Estimates, from a fitted model

For each compound: ML-estimated thermal conductivity [W/(m K)]; ML-estimated incompressibility [GPa]; ML-estimated formation energy [eV/atom]
Ga2Fe | 3.2, 125, -0.16
Co3P8 | 24, 163, -0.45
AuVSe4 | 1.7, 30.3, -0.40
NaTl2I3 (R-3, #148) | 0.29, 15.5, -0.87
Pb0.83Sn0.17S | 0.73, 46.7, -0.49
LiNdO2 | 2.5, 108, -3.11
TlIn0.4Ga0.6Te2 | 0.45, 21.4, -0.41
RbBaTi2InO7 | 1.5, 96, -2.90
Li0.6Sn2As1.8P0.2 | 2.5, 42.7, -0.26
ZnSnP1.5Sb0.5 | 3.2, 66, -0.24
K2SnHgTe4 | 0.53, 17.1, -0.63
chlorine pentafluoride | 1.1, 8.1, -0.71
I-43m Cu12As13Sb4 | 13, 73, -0.05
ScN0.9983O0.0017 (P63mc, #186) | 33, 211, -2.11
Se4BrN3 (Cmcm, #63) | 1.7, 14.5, 0.41
R-3c Hg0.97Fe0.02Co0.005Si0.4Ge0.6O3 | 2.4, 105, -1.65